According to ML-r2SCAN with HSE06's shift, amorphous As39Ge5Se56 (remark: a learned potential made the glass; this method failed a lab check) has an estimated Tauc gap of 1.6 eV.
At the ML-r2SCAN with HSE06's shift level, a-(Bi2O3)0.41(Ta2O5)0.39(Nb2O5)0.2 (remark: a learned potential made the glass; this method failed a lab check) shows an estimated Tauc gap of 4.0 eV.
At the ML-r2SCAN with HSE06's shift level, a-Ge10Si49Se41 (at.%) (remark: a learned potential made the glass; this method failed a lab check) shows an estimated Tauc gap of 1.5 eV.
According to ML-r2SCAN with HSE06's shift, amorphous Sn18Si6Se76 (remark: a learned potential made the glass; this method failed a lab check) has an estimated Tauc gap of 1.2 eV.
According to ML-r2SCAN with HSE06's shift, amorphous Ni50Nb40Zr10 oxide (remark: a learned potential made the glass; this method failed a lab check) has an estimated Tauc gap of 4.1 eV.
According to ML-r2SCAN with HSE06's shift, a-As7Sb18S75 (at.%) (remark: a learned potential made the glass; this method failed a lab check) has an estimated Tauc gap of 1.9 eV.
According to ML-r2SCAN with HSE06's shift, a-(Al2O3)0.429(HfO2)0.413(Y2O3)0.159 (remark: a learned potential made the glass; this method failed a lab check) has an estimated Tauc gap of 5.8 eV.
According to ML-r2SCAN with HSE06's shift, a-(HfO2)0.63(TiO2)0.29(SrO)0.08 (remark: a learned potential made the glass; this method failed a lab check) has an estimated Tauc gap of 4.4 eV.
At the ML-r2SCAN with HSE06's shift level, a-(SiO2)0.75(Bi2O3)0.138(Ga2O3)0.113 (remark: a learned potential made the glass; this method failed a lab check) shows an estimated Tauc gap of 4.6 eV.
According to ML-r2SCAN with HSE06's shift, a-(Ta2O5)0.496(GeO2)0.45(Bi2O3)0.054 (remark: a learned potential made the glass; this method failed a lab check) has an estimated Tauc gap of 4.8 eV.
According to ML-r2SCAN with HSE06's shift, a-Si0.6Ta0.4O1.077N0.749 (remark: a learned potential made the glass; this method failed a lab check) has an estimated Tauc gap of 3.6 eV.
At the ML-r2SCAN with HSE06's shift level, amorphous Al89Y11 oxide (remark: a learned potential made the glass; this method failed a lab check) shows an estimated Tauc gap of 5.8 eV.
At the ML-r2SCAN with HSE06's shift level, amorphous Zr66Hf34 oxynitride with 65% N (remark: a learned potential made the glass; this method failed a lab check) shows an estimated Tauc gap of 2.8 eV.
According to ML-r2SCAN with HSE06's shift, a-Y0.61Ti0.39O0.281N0.942 (remark: a learned potential made the glass; this method failed a lab check) has an estimated Tauc gap of 2.9 eV.
At the ML-r2SCAN with HSE06's shift level, amorphous Hf44Ta27Si20Al9 oxide (remark: a learned potential made the glass; this method failed a lab check) shows an estimated Tauc gap of 5.1 eV.
At the ML-r2SCAN with HSE06's shift level, a-Y17Si31Te52 (at.%) (remark: a learned potential made the glass; this method failed a lab check) shows an estimated Tauc gap of 1.3 eV.
According to ML-r2SCAN with HSE06's shift, a-(Al2O3)0.89(Nb2O5)0.11 (remark: a learned potential made the glass; this method failed a lab check) has an estimated Tauc gap of 4.5 eV.
According to ML-r2SCAN with HSE06's shift, a-B3Te18Se79 (at.%) (remark: a learned potential made the glass; this method failed a lab check) has an estimated Tauc gap of 1.1 eV.
According to ML-r2SCAN with HSE06's shift, amorphous Si70Mg22P8 oxide (remark: a learned potential made the glass; this method failed a lab check) has an estimated Tauc gap of 6.7 eV.
According to ML-r2SCAN with HSE06's shift, amorphous Ge21Te24Se55 (remark: a learned potential made the glass; this method failed a lab check) has an estimated Tauc gap of 1.2 eV.
According to ML-r2SCAN with HSE06's shift, a-In18Sb16Te48S18 (at.%) (remark: a learned potential made the glass; this method failed a lab check) has an estimated Tauc gap of 0.9 eV.
At the ML-r2SCAN with HSE06's shift level, a-Ge7As12Sb5Se76 (at.%) (remark: a learned potential made the glass; this method failed a lab check) shows an estimated Tauc gap of 1.5 eV.
At the ML-r2SCAN with HSE06's shift level, a-Si0.56Hf0.44O1.128N0.581 (remark: a learned potential made the glass; this method failed a lab check) shows an estimated Tauc gap of 4.2 eV.
At the ML-r2SCAN with HSE06's shift level, a-Sn32Ge35Se33 (at.%) (remark: a learned potential made the glass; this method failed a lab check) shows an estimated Tauc gap of 0.3 eV.
According to ML-r2SCAN with HSE06's shift, amorphous Nb62Cr20Ir18 oxide (remark: a learned potential made the glass; this method failed a lab check) has an estimated Tauc gap of 3.8 eV.
According to ML-r2SCAN with HSE06's shift, amorphous Ga19Al7Te74 (remark: a learned potential made the glass; this method failed a lab check) has an estimated Tauc gap of 0.8 eV.
At the ML-r2SCAN with HSE06's shift level, amorphous Hf43Ba29Pb28 oxide (remark: a learned potential made the glass; this method failed a lab check) shows an estimated Tauc gap of 3.3 eV.
At the ML-r2SCAN with HSE06's shift level, amorphous Cu73Ta27 oxide (remark: a learned potential made the glass; this method failed a lab check) shows an estimated Tauc gap of 3.8 eV.
At the ML-r2SCAN with HSE06's shift level, a-(Al2O3)0.236(MgO)0.408(SiO2)0.318(P2O5)0.038 (remark: a learned potential made the glass; this method failed a lab check) shows an estimated Tauc gap of 5.8 eV.
According to ML-r2SCAN with HSE06's shift, a-Si0.81Al0.19O0.78N0.75 (remark: a learned potential made the glass; this method failed a lab check) has an estimated Tauc gap of 5.2 eV.
According to ML-r2SCAN with HSE06's shift, a-Hf8Te60Se32 (at.%) (remark: a learned potential made the glass; this method failed a lab check) has an estimated Tauc gap of 0.7 eV.
According to ML-r2SCAN with HSE06's shift, non-crystalline ZrO2-TiO2-Ta2O5 (molar ratio 64.9:28.7:6.4) (remark: a learned potential made the glass; this method failed a lab check) has an estimated Tauc gap of 4.4 eV.